Source of all values: a machine-learned model estimating the named method's output, not calculations or measurements. Some random noise has been added.

We report the ML-estimated r2SCAN relaxed adhesion energy (work per area to split the interface, minimized over which surface keeps the impurity) for an interface holding O at 1/2 monolayer coverage between Cu(111) and MoO<sub>2</sub>(-101) (tugarinovite structure) (remark: not checked against measurements) as 1.7 J/m2.
For In(101) in contact with ZrO<sub>2</sub>(001) (tetragonal zirconia structure) across an interface containing 4.8e14 O atoms per square centimetre (remark: this method failed a lab check: a work of adhesion's change between two substrates), the ML-estimated r2SCAN+rVV10 relaxed work of separation is 1.19 J/m2.
The value we adopt for the ML-estimated r2SCAN+rVV10 relaxed work of separation (impurity left on the energetically preferred surface) of AlN(11-20) (wurtzite structure) covered first with 1.1e15 atoms/cm² of Cl and then with Li(110) (remark: this method failed its lab check) is 1.5 J/m2.
The entry for the Sn(100)-on-TiSi<sub>2</sub>(001) (C54 structure) interface carrying 6.0e14 atoms/cm² of N (remark: this method has passed no lab check, and failed one on pairs that react) records the ML-estimated r2SCAN+rVV10 work of adhesion (energy per area to part the interface into relaxed surfaces, leaving the impurity where the energy is lower) as 0.66 J/m2.
ML-estimated r2SCAN+rVV10 puts the work of separation for IrO<sub>2</sub>(110) (rutile structure) coated with Ni(111), with 1.1e15 atoms/cm² of S at the boundary (remark: this method has passed no lab check, and failed one on pairs that react) at 1.3 J/m2.
The impurity-modified work of separation for the TiN(001)-on-Ta<sub>2</sub>C(01-11) (anti-CdI2 structure) interface carrying 2.9 atoms of S per square nanometre (remark: not checked against measurements), according to ML-estimated r2SCAN, is about 0.3 J/m2.
The ML-estimated r2SCAN+rVV10 number for the relaxed work of adhesion of a layer of Cu(001) on a substrate of TiO2-ended BaTiO<sub>3</sub>(001) (cubic perovskite structure) with B at a coverage of 3/4 ML sandwiched between them (remark: this method failed a lab check: a work of adhesion's change between two substrates) is 1.75 J/m2.
Our ML-estimated r2SCAN estimate of the work of separation for Al<sub>3</sub>Sc(111) in contact with TiSi(001) (FeB structure) across an interface containing an amount of Ti equivalent to 0.95 ML (remark: not checked against measurements) is about 3.19 J/m2.
Going by ML-estimated r2SCAN+rVV10, the relaxed work of separation (cost per unit area of detaching the film, with the impurity on the more favourable face) for W(110) in contact with PtCoO<sub>2</sub>(11-20) (delafossite structure) across an interface containing Cl at an areal density of 9.5 nm^-2 (remark: this method has passed no lab check, and failed one on pairs that react) should be 0.68 J/m2.
Question: For an overlayer of K(110) on TaN-ended TaN(10-11) (tungsten carbide structure) with 5.7e14 atoms/cm² of Cl at the buried interface (remark: this method has passed no lab check, and failed one on pairs that react), what is the relaxed work of separation (cost per unit area of detaching the film, with the impurity on the more favourable face) in ML-estimated r2SCAN+rVV10? Answer: 1.0 J/m2.
[ML-estimated r2SCAN+rVV10] The separation energy per unit area (after relaxation, impurity kept on the side that minimizes the energy) for the Ag(111)/OsB<sub>2</sub>(210) (ruthenium diboride structure) interface after the addition of O at a coverage of 1 ML (remark: this method has passed no lab check, and failed one on pairs that react) is about 0.8 J/m2.
In the case of KTaO<sub>3</sub>(110) (cubic perovskite structure) covered first with Cl at 0.55 monolayer coverage and then with Rh(111) (remark: not checked against measurements), the impurity-modified work of separation from ML-estimated r2SCAN is 0.14 J/m2.
